Zr3In on top of ZnO(0001) by ML-r²SCAN with HSE06 band edges (remark: this method failed a lab check) => n-type barrier height -0.35 eV